Estimates, from a fitted model

Columns: ML-estimated enthalpy of formation from the elements [eV/atom]; ML-estimated bulk modulus B [GPa]; ML-estimated volume per atom [Å^3]
Mo$_{2}$NiF$_{12}$ = -2.47, 20.4, 13.57
NiP$_{2}$F$_{12}$ = -2.65, 20.5, 12.56
Al9H8S = -0.14, 41.5, 13.12
InLi$_{3}$N$_{2}$ [Ia$\bar{3}$] = -0.49, 91, 10.25
AsBrO = -0.94, 15.7, 22.8
SrSb2 = -0.70, 32.9, 31.4
Ge$_{0.9}$Si$_{0.1}$O$_{2}$ = -2.06, 63, 12.76
CsTe2Tl = -0.66, 15.7, 40.4